Throughout this document, values are a machine-learned model's estimates of what the named functional would produce, not calculations or measurements. Some random noise has been added.

According to surrogate HSE06, the binding energy of the added interstitial for interstitial Ru attached to a monovacancy with two Si substituted in its first shell in diamond-cubic Ge (No. 227) (remark: all defects neutral) equals 4.64 eV.
The E_bind (neutral defects, > 0 is attractive) that surrogate HSE06 assigns to the Sr–Fe complex (Sr_Si–Fe_i) in diamond cubic Si (Fd-3m, No. 227) is about 2.5 eV.
[surrogate HSE06] The binding energy for neutral defects (positive means attraction) for the (Pd$_{Si}$ + Be$_{Si}$) complex in zinc-blende Si$_{0.5}$Ge$_{0.5}$ (ordered alloy structure) is 0.3 eV.
For the aluminum–scandium complex (Al_Ge–Scᵢ) in zinc-blende SiGe (No. 216, an ordered alloy), the association energy (> 0 is attractive) for neutral pair from neutral constituents at the surrogate HSE06 level of theory is 1.78 eV.
Estimated binding energy Eb for neutral pair from neutral constituents (positive = bound) for S in an interstitial position neighboring substitutional Ga in α-Ge (surrogate HSE06): 0.4 eV.
We report the surrogate HSE06 interstitial binding energy (relative to the existing neutral cluster and a distant neutral interstitial, positive if bound) for one Ta atom in an interstitial position bound to a vacancy with one P on neighbouring lattice sites in diamond-cubic germanium (Fd-3m) as 3.46 eV.
In surrogate HSE06, the E$_{b}$ for neutral defects (energy cost of separating the pair) associated with a vacancy of Si next to Bi on Ge's site in zinc-blende SiGe (F-43m, an ordered alloy) is about 1.9 eV.
The entry for a N_Si-Hf_i pair in elemental silicon records the surrogate HSE06 pair binding energy (positive if bound) for neutral pair from neutral constituents as 2.3 eV.
Using surrogate HSE06, we find that the incremental interstitial binding energy for one Mo atom in an interstitial position added to the dopant-decorated vacancy Al4V in diamond-cubic Ge (remark: all defects neutral) is 2.8 eV.
The entry for Ba on Si's site next to interstitial Ru in diamond cubic Si (Fd-3m) records the surrogate HSE06 pairing energy (energy cost of separating the pair) for neutral pair from neutral constituents as about 3.11 eV.
For N on Ge's site next to interstitial Li in zinc-blende SiGe (F-43m, an ordered alloy), the surrogate HSE06 E_bind (neutral defects, positive means attraction) is 1.0 eV.
The surrogate HSE06 prediction for the binding energy (positive if they attract) (between neutral defects) of a Hf-on-Ge substitution complexed with a C interstitial defect in zinc-blende SiGe (ordered arrangement of the alloy atoms) is 2.7 eV.
Our surrogate HSE06 estimate of the Eb (neutral defects, isolated defects minus complex) for Sr on Ge's site next to interstitial Cl in diamond-cubic Ge (Fd-3m) is 2.10 eV.
If surrogate HSE06 is used for fluorine on a lattice site adjacent to titanium on a lattice site in Ge (germanium), the resulting binding energy (positive if they attract) (between neutral defects) is about 2.3 eV.
For a system consisting of the Pt_i defect held at a cluster of two B substituted next to a vacancy in diamond cubic Si (Fd$\bar{3}$m), the surrogate HSE06 incremental binding energy (separate cluster and interstitial minus the combined complex, all neutral) is 4.70 eV.
In surrogate HSE06, the vacancy-dopant cluster binding energy (amount by which the neutral cluster lies below all its isolated neutral parts) associated with a vacancy decorated with two Al and two B on adjacent substitutional sites in α-Ge is 0.5 eV.
The table lists the surrogate HSE06 total complex binding energy (summed formation energies of the neutral constituents minus that of the neutral cluster) for a vacancy with two Al and two In on neighbouring lattice sites in diamond cubic Si (Fd-3m) as 5.5 eV.
